amorphous MgSiO3 on InGaAs2 / ML-r²SCAN with hybrid band edges (remark: a learned potential made the glass; this method failed a lab check) / ΔE_c (MgSiO₃ relative to InGaAs₂) 3.67 eV
niobium indium boride (Nb₇In₃B₂₀) (Pmmm) / ML-DFT-r2SCAN / estimated band gap 0.00 eV